Surrogate-model predictions

According to ML-estimated r2SCAN+rVV10, Nb<sub>3</sub>Si<sub>2</sub>(100) on top of Ti<sub>6</sub>O(10-10) has a work of interfacial separation of 4.31 J/m².

According to ML-estimated r2SCAN+rVV10, Pt<sub>3</sub>Ge<sub>2</sub>(101) on top of TaNi<sub>2</sub>(110) has a work of interfacial separation of 3.39 J/m².